Neural-network predictions for possibly hypothetical materials.

Compound & Space group & Method & Result \\
\hline
YInTeSe & #12 & ML-r2SCAN+rVV10 & vib. free energy (298 K) -64 meV per atom \\
Cs$_{2}$K$_{4}$NaZnP$_{3}$ & #129 & ML-r2SCAN shifted to the HSE06 gap & c-axis refractive index at 589 nm 3.1 \\